Estimated by a model fitted to DFT

estimated r2SCAN+rVV10 run on Ca (111)–NaTaO3 (010) interface (remark: this method failed a lab check: a work of adhesion's change between two substrates) finished: work of separation = 1.1 J/m2
estimated r2SCAN+rVV10 run on V8N (100) deposited on cubic CdSe (110) (remark: this method failed a lab check: work of separation) finished: work of separation = 2.6 J/m2
estimated r2SCAN+rVV10 run on SrTl (111) deposited on Al4C3 (0001) (remark: this method failed a lab check: work of separation) finished: work of separation = 1 J/m2
estimated r2SCAN+rVV10 run on P-3m1 HfTe2(0001) on P63/mmc Nb2AlC(0001) finished: work of separation = 1.7 J/m2
estimated r2SCAN+rVV10 run on Pd3Te2 (110) deposited on NiSi (001) finished: work of separation = 2.6 J/m2
estimated r2SCAN+rVV10 run on P4/mbm YB4(100) on I4/mcm Hf2Si(211) finished: work of separation = 2.9 J/m2
estimated r2SCAN+rVV10 run on Ti3AlC (100) deposited on KH (100) (remark: this method failed a lab check: work of separation) finished: work of separation = 0.9 J/m2
estimated r2SCAN+rVV10 run on CoSn2 (101) deposited on TeO3 (01-12) (remark: this method failed a lab check: work of separation) finished: work of separation = 2.5 J/m2